Estimated by a model fitted to DFT

ML-hybrid DFT (HSE06) gives the (Fe_i–H_i) defect complex in GaAs a binding energy of the complex (positive if bound) for Fe_i^{0} + H_i^{+} ⇌ (Fe_i–H_i)^{+} of 0.43 eV. estimated hybrid DFT (HSE06) predicts that the (P_C–Va_C) defect complex in 4H-SiC (P63mc, hexagonal) has a binding energy of the complex (positive if bound) for P_C^{+} + Va_C^{0} ⇌ (P_C–Va_C)^{+} of 0.73 eV. ML-estimated hybrid DFT (HSE06) predicts that the (As_Ga–In_Ga) defect complex in beta-Ga2O3 has a binding energy of the complex (positive if bound) for As_Ga^{0} + In_Ga^{0} ⇌ (As_Ga–In_Ga)^{0} of 0.05 eV. ML-hybrid DFT (HSE06) predicts that C on Hf's site next to Sr on Hf's site in HfZrO4 (Pc) (an ordered alloy) has a binding energy of the complex (positive if bound) for C_Hf^{0} + Sr_Hf^{2-} ⇌ (C_Hf–Sr_Hf)^{2-} of 1.02 eV. ML-predicted hybrid DFT (HSE06) predicts that the (Fe_Si–Mg_Si) defect complex in hafnon (HfSiO4) has a binding energy of the complex (positive if bound) for Fe_Si^{2-} + Mg_Si^{2-} ⇌ (Fe_Si–Mg_Si)^{4-} of -1.34 eV. estimated hybrid DFT (HSE06) gives W on Ga's site next to W on Ga's site in InGaZnO4 (P2/m) (an ordered alloy) a binding energy of the complex (positive if bound) for EF at midgap of -1.92 eV. ML-predicted hybrid DFT (HSE06) gives the (Be_i–Na_i) defect complex in α-quartz SiO2 a binding energy of the complex (positive if bound) for Be_i^{0} + Na_i^{+} ⇌ (Be_i–Na_i)^{+} of 0.68 eV. estimated hybrid DFT (HSE06) gives the (As_O–Sn_Al) defect complex in alpha-Al2O3 (R-3c, rhombohedral) a binding energy of the complex (positive if bound) for As_O^{+} + Sn_Al^{+} ⇌ (As_O–Sn_Al)^{2+} of 0.08 eV.